Values estimated by a neural network for real and hypothetical materials (not simulated directly):

With ML-r2SCAN+rVV10, we obtain for Cs4HBr2F (Imma) an estimated gap slope with log volume of -0.42 eV.

With ML-r2SCAN+U, we obtain for CoGa$_2$SiO$_6$ (C2/c) an estimated gap slope with log volume of -1.31 eV.

Calculations on Ra$_3$MgTiTeO$_9$ (P6$_3$mc) with ML-DFT-r2SCAN yield an estimated gap slope with log volume of -3.52 eV.

Calculations on BiOSe (I4/mmm) with ML-r2SCAN+rVV10 yield an estimated gap slope with log volume of -0.99 eV.